Values estimated by a neural network (not first-principles results):

amorphous Se68Ta17Y15 oxide was studied in ML-r2SCAN meta-GGA (remark: a learned potential made the glass), where its estimated bandgap with tail states equals 3.27 eV.